# Surrogate-model predictions for possibly hypothetical materials (not simulated directly)

With ML-HSE06 on a learned potential's paths, we obtain for O migration by the vacancy mechanism in RaSnO3 [Pm-3m] (charge: -2, path: the easiest) a barrier height for migration of 0.90 eV. With ML-HSE06 on a learned potential's paths, we obtain for interstitial Sc (Sc_{i}) diffusion in monoclinic Y2MnScS6 [P2_1/c, No. 14] (ion charge: 1, path: the easiest) a barrier height for migration of 1.29 eV. Calculations on interstitial Si (Si_{i}) diffusion in tetragonal LaFeCuSi2 [I-4m2, No. 119] (path: the easiest) with ML-r²SCAN on a learned potential's paths yield a barrier height for migration of 0.56 eV. With ML-HSE06 on a learned potential's paths, we obtain for interstitial F (F_{i}) diffusion in monoclinic Pd2Bi2(SeO3)3F2 [Cm, No. 8] (ion charge: -1, path: the easiest) a barrier height for migration of 0.52 eV.